Surrogate-model predictions

When a nearest-neighbor pair of zinc at a beryllium site and nitrogen replacing an oxygen atom in wurtzite BeO is calculated with estimated HSE06 (remark: shallow levels aren't counted), the ε(+3/+2) − E_V is 0.27 eV. We ran estimated HSE06 on a complex of an In_Y substitution and an extra, interstitial nickel atom in cubic Y2O3 in Ia-3 (remark: shallow levels aren't counted) and found that its transition level above valence band (-1/-2) is 5.18 eV. When the Cu_i-Li_i pair in bulk hexagonal BN is calculated with ML-estimated HSE06 (remark: shallow levels aren't counted), the E(+1/0) − E_VBM is 2.88 eV. We ran estimated HSE on a vanadium interstitial paired with Ag on a lattice site in diamond cubic elemental silicon (remark: shallow levels aren't counted) and found that its charge-state transition level (2+/1+) referenced to the VBM is 0.13 eV.